Within ML-r2SCAN+rVV10 shifted to the HSE06 gap, B(SH)S in Pm is found to have a birefringence at a wavelength of 589 nm of 0.43. AgHgLa3P4Se2 in Pmm2, no. 25 was studied in ML-HSE06+D3, where its predicted min. direct gap equals 0.81 eV. Within ML-r2SCAN with HSE06's shift, a-Si0.58Ge0.24Zr0.18O2 (remark: a learned potential made the glass; this method failed a lab check) is found to have a RI at 633 nm of 1.605. Within ML-DFT (r2SCAN), BaAgAu2Si in P4/mmm is found to have a shear wave velocity of 1.41 km/s. Within ML-r2SCAN shifted to the HSE06 gap, Ce3La2N6 in C2/m, no. 12 is found to have an ideal PCE at 0.5 μm absorber thickness (direct transitions only) of 16.5 %. TiSi2 (010) [Fddd] on an Al2TiO5 (011) substrate was studied in ML-r2SCAN+rVV10 with HSE06 band edges (remark: this method failed a lab check), where its hole Schottky barrier equals 4.06 eV. Al6Ba4O13 in I-43m, no. 217 (at T = 300 K) was studied in ML-DFT (r2SCAN), where its phonon thermal diffusivity D_ph equals 0.84 mm²/s. YZrRh2 in P4/mmm was studied in ML-DFT (r2SCAN), where its imaginary part of the interband dielectric function at 1.5 eV equals 15.6. Within ML-DFT (r2SCAN), Au9Cu15Sc2Te3Y6 in Cmcm, no. 63 is found to have a d(log moment)/d(log volume) of 0.86. Within ML-r2SCAN shifted to the HSE06 gap + spin-orbit coupling, Br18Cs2Pb3Rb4Sr in P2_1, no. 4 is found to have an α_dir(589 nm) of 7.7 per μm. Within ML-DFT (r2SCAN), Au6Ru5Ti in Immm, no. 71 is found to have a formation energy per atom including spin-orbit coupling of 0.04 eV per atom. Interstitial H in Al3Sb2P in Cmc21 was studied in ML-r2SCAN, against HSE06's band edges, where its depth of the defect's deepest level from the nearer band edge equals 0.60 eV.